Estimated by a model fitted to DFT

Crystal, Functional, Remark, Work of separation [J m-2]
cubic NiAl(111)/trigonal CaMg₂N₂(0001) junction, ML-predicted r²SCAN+rVV10, this method failed a lab check: work of separation, 1.82
hexagonal Ru₂B₃(10-11)/cubic LaSe(100) junction, ML-predicted r²SCAN+rVV10, -, 2.2